Learned estimates of DFT results for possibly hypothetical materials (not calculations)

compound, method, free energy of solute segregation to grain boundaries [eV]
Pd alloyed with Ge (T = 900 K), ML-r²SCAN, -0.58